Fe3CdKO6 has an ML-estimated low-frequency dielectric constant that is 11.7.

Sr3EuTa3O12 has an ML-estimated static dielectric constant of 24.7 at room temperature.

LuBa4B3O10 exhibits an ML-estimated static dielectric constant ε_s of 12.5.

Just to confirm, the room-temperature ML-estimated static dielectric constant ε_s of GaAlAsPO8 is 5.7.

Key facts about GaSb0.4As0.6
• ML-estimated static dielectric constant ε(0): 13.8

This thesis concerns ZrNbGdO6, which has an ML-estimated dielectric constant of 25.3.

Pt3SnO8 (space group Pbcn, No. 60) is known to have a room-temperature ML-estimated static dielectric constant ε_s of 14.